Compound, Symmetry, System, Theory, Remark, Result
Sr₅WSb₃, P6₃/mcm, (101̄0) face, ML-r2SCAN meta-GGA, -, surface energy per unit area 0.49 J/m2
ScNi on top of In₂AsP(001), -, -, ML-r2SCAN meta-GGA, -, interfacial energy per unit area (γ_int) -0.83 J/m2
SrMg₂N₂(0001) with a ScB₂(0001) overlayer, -, -, ML-r2SCAN+rVV10 with HSE06 band edges, this method failed a lab check, φBn 1.98 eV
film of SrMg(111) on Sr₃P₄(010), -, -, ML-r2SCAN+rVV10, this method failed a lab check, separation work 1.18 J/m2
Cr2AlIr3, P21/m, -, ML-r2SCAN meta-GGA, -, modulus of rigidity 124 GPa
PdSc₃O₆, R3̄, "(0001) face, from the bulk band edges", ML-HSE06 hybrid DFT, -, ionization energy 6.14 eV
Cs₃Ba₂Al₃H₁₃, P6̄2m, -, ML-r2SCAN meta-GGA, -, predicted band gap Eg 0.00 eV
bcc chromium metal, -, dilute solid solution of platinum, ML-r2SCAN meta-GGA, -, solution energy relative to the elemental solute -0.20 eV
ScGaTeO₆, P4₂nm, "(1 1 0) face, from the bulk band edges", ML-r2SCAN meta-GGA, -, ionization energy 8.16 eV
Sc₁₅RhC₈, P3m1, (112̄0) face, ML-RPBE, -, nitrogen adsorption energy calculated with the RPBE functional -2.38 eV
amorphous Si51Ni30La19 oxide, -, -, ML-r2SCAN meta-GGA, a learned potential made the glass, ε(0) 9.6
Cu₃Zn₂Al, P3̄m1, -, ML-r2SCAN meta-GGA, -, modulus of rigidity 49 GPa